At the ML-r2SCAN+rVV10 with HSE06 band edges level, NaCl(100)/PdP2O6(210) shows a valence-band offset (NaCl minus PdP2O6) of -0.10 eV. According to ML-r2SCAN+rVV10 with HSE06 band edges, KF(100)/hexagonal ZnS(10-10) has a valence-band offset (KF minus ZnS) of -3.15 eV. At the ML-r2SCAN+rVV10 with HSE06 band edges level, NaBr(110)/ZnSnP2(110) shows a valence-band offset (NaBr minus ZnSnP2) of -2.52 eV. According to ML-r2SCAN+rVV10 with HSE06 band edges, YCrO3(100)/RbNdS2(10-14), lattice match 2 (remark: 4f levels left out) has a valence-band offset (YCrO3 minus RbNdS2) of -0.81 eV. According to ML-r2SCAN+rVV10 with HSE06 band edges, F-43m BeSe(110) on Fd-3m C(110) has a valence-band offset (BeSe minus C) of -0.44 eV. According to ML-r2SCAN+rVV10 with HSE06 band edges, R-3 CrCl3(0001) on Pnma CaH2(001) has a valence-band offset (CrCl3 minus CaH2) of -2.56 eV. At the ML-r2SCAN+rVV10 with HSE06 band edges level, Xe(110)/Fe2O3(01-12) shows a valence-band offset (Xe minus Fe2O3) of -1.45 eV. At the ML-r2SCAN+rVV10 with HSE06 band edges level, Cs2O(0001)/Cs2S3(110) shows a valence-band offset (Cs2O minus Cs2S3) of 1.15 eV. According to ML-r2SCAN+rVV10 with HSE06 band edges, R-3m RbYS2(0001) on Fm-3m CeO2(111) has a valence-band offset (RbYS2 minus CeO2) of 2.42 eV. According to ML-r2SCAN+rVV10 with HSE06 band edges, CaTiO3(100)/CuGaS2(101) has a valence-band offset (CaTiO3 minus CuGaS2) of -2.72 eV. According to ML-r2SCAN+rVV10 with HSE06 band edges, P-43m Cu3TaSe4(110) on Ama2 Sr2SnS4(100) has a valence-band offset (Cu3TaSe4 minus Sr2SnS4) of 1.27 eV. According to ML-r2SCAN+rVV10 with HSE06 band edges, CuInTe2(110)/face-centered cubic Zn(110) has a valence-band offset (CuInTe2 minus Zn) of 0.25 eV. At the ML-r2SCAN+rVV10 with HSE06 band edges level, CdF2(110)/La2Zr2O7(110) shows a valence-band offset (CdF2 minus La2Zr2O7) of -2.02 eV. At the ML-r2SCAN+rVV10 with HSE06 band edges level, SiO2(110) (I-42d)/CuAlTe2(110) shows a valence-band offset (SiO2 minus CuAlTe2) of -4.29 eV. At the ML-r2SCAN+rVV10 with HSE06 band edges level, BaTe3(001)/SrZnF4(001) shows a valence-band offset (BaTe3 minus SrZnF4) of 4.21 eV. According to ML-r2SCAN+rVV10 with HSE06 band edges, Cmc21 Ge2ON2(110) on Cmc21 SrBi2Ta2O9(100) has a valence-band offset (Ge2ON2 minus SrBi2Ta2O9) of 0.06 eV.